Machine-learning estimates, not calculations

According to ML-predicted r2SCAN+rVV10, La2O2Te (102) with an α-W (110) overlayer (remark: this method failed a lab check: work of separation) has an interfacial work of separation of 1.18 J/m2.